Compound & Space group & System & Theory & Remark & Result \\
\hline
K2Rb2Ge2Au2S7 & I-4m2, tetragonal & - & ML-r²SCAN+rVV10 & - & enthalpy of formation -0.90 eV per atom \\
film of cubic SrN2O6(100) on cubic TiN(100) & - & - & ML-r²SCAN+rVV10 & this method failed a lab check & work per unit area to separate the interface into two free surfaces 1.05 J m-2 \\
Al2MgRb2GeSe3O4 & P-1, triclinic & - & ML-r²SCAN+rVV10 & - & predicted bandgap 3.08 eV \\
Cu(111) deposited on Co2Si-structured Ni2Si(100) & - & - & ML-r²SCAN+rVV10 & this method failed a lab check & reversible work per unit area to separate the interface into two free surfaces 3.25 J m-2 \\
Y2SiMoO8 & I-4, tetragonal & - & ML-r2SCAN meta-GGA & - & hole eff. mass 4.9 m_0 \\
MgHBO2 & C2 & - & ML-r2SCAN meta-GGA & - & rigidity modulus 27.5 GPa \\
Y2AgSn3 & Fmmm & Ag and Sn on each other's sites, charge: 0 & ML-r2SCAN meta-GGA & - & formation energy of a pair of neighbouring anti-site defects 0.40 eV \\
Ba3Sr3CoIr5Rh3O27 & R3m & (0001) surface & ML-r2SCAN meta-GGA & - & surface energy 0.75 J m-2 \\
Ca2NF & Fd-3m, cubic & S at the N position & ML-HSE06 hybrid DFT & further charges may be stable & E(+/0) - E_VBM 2.77 eV \\
Rh6OsNiSr7O24 & Cm, monoclinic & - & ML-DFT (PBEsol) & - & electrical resistivity at 300 K 147 μΩ·cm \\
LiSrDyO5 & C2/c & - & ML-HSE06 hybrid DFT & 4f levels left out & predicted bandgap 5.11 eV \\
TiS2 contact to 1L-WSe2 & - & - & ML-r²SCAN+rVV10 & - & work of adhesion W_adh for rigid separation 0.31 J m-2 \\
NbLuO4 & C2/c, monoclinic & K in an interstitial position & an ML model of the study of a defect (r²SCAN, against HSE06's band edges) & further charges may be stable & defect formation energy E_f (E_F at midgap, most favorable chemical potentials) 4.86 eV \\
Sc13MoRu3Rh9W & Imma & (103) surface & ML-DFT (PBEsol) & - & work function φ 3.65 eV \\
crystalline Ta3Zr/Al2O3 stack & - & - & ML-r2SCAN meta-GGA & a learned potential made the glass; this method failed a lab check & effective work function of the metal on the dielectric 3.83 eV \\
Mg2Mn2VO5 & P21 & - & ML-r²SCAN+U & - & enthalpy of formation -2.44 eV per atom \\
tetragonal TeO2(110) covered by tetragonal CuGaSe2(110) & - & - & ML-r²SCAN+rVV10 with HSE06 band edges & - & valence band step from TeO2 to CuGaSe2 1.78 eV \\
LiGeSi3As4 & Pbam, orthorhombic & Al at the Si position & ML-DD-RSH-CAM & further charges may be stable & E(+/0) - E_VBM 0.01 eV \\
NaLi2Cu5P2S9 & Pm & - & ML-r2SCAN meta-GGA & - & enthalpy of formation -0.63 eV per atom \\
ZnO/Ga0.9375Al0.0625N, coherently strained to (10−10)-oriented GaN & - & - & ML-HSE06 + spin-orbit coupling & this method failed a lab check & valence band step from Al0.0625Ga0.9375N to ZnO 0.11 eV \\
Ca2BeSi2O7 & P-421m & - & ML-r2SCAN meta-GGA & - & high-frequency dielectric constant ε_∞ (r2SCAN) 2.85 \\
AgBa8P5 & P2221, orthorhombic & - & ML-HSE06 hybrid DFT & - & predicted bandgap 1.25 eV \\
Pt9Os7(001) slab & I4/mmm, tetragonal & - & ML-r2SCAN meta-GGA & - & surface energy 1.87 J m-2 \\
TaPd3 on ZnTe(001) & - & - & ML-r2SCAN meta-GGA & - & γ_int 0.79 J m-2 \\